- C5H6BiCl4As (Cc): ML-HSE06 hybrid DFT electronic permittivity 3.35
- BaCaNi4O16V4 (R3): ML-HSE06, on the structure from r2SCAN+U electronic permittivity in HSE06 4.09
- BGaNi2O5 (Pbam): ML-HSE06 hybrid DFT electronic permittivity 3.78
- LaN4Sc3 (P2/c): ML-r2SCAN meta-GGA electronic permittivity by r2SCAN 10.8
- Hg3Te2I2 (Cmm2): ML-r2SCAN meta-GGA electronic permittivity by r2SCAN 7.31
- Mg2O13Se3Zr2 (C2/c): ML-HSE06 hybrid DFT electronic permittivity 3.17
- CaMn2Sb2 (P-3m1): ML-r2SCAN and r2SCAN+rVV10 electronic permittivity 10.3
- Rb4Au6Se3S2 (P-62c): ML-r2SCAN meta-GGA electronic permittivity by r2SCAN 5.01
- Nb2O8SrTh (I-4): ML-HSE06 hybrid DFT electronic permittivity 3.94
- CaSrF4 (I41/amd): ML-HSE06 hybrid DFT electronic permittivity 2.12
- Ba2CaSi4Sn2O14 (Cmce): ML-r2SCAN meta-GGA electronic permittivity by r2SCAN 3.16
- AuCs2Ge4In2Na (P-1): ML-r2SCAN meta-GGA electronic permittivity by r2SCAN 12.3
- CoLi4O6Si (C2): ML-HSE06 hybrid DFT electronic permittivity 4.44
- BaMgSi (Pnma): ML-HSE06 hybrid DFT electronic permittivity 17.7
- F9RhY2 (P-3m1): ML-HSE06 hybrid DFT electronic permittivity 2.13
- AsSbSe4Tl2 (C2): ML-r2SCAN meta-GGA electronic permittivity by r2SCAN 10.8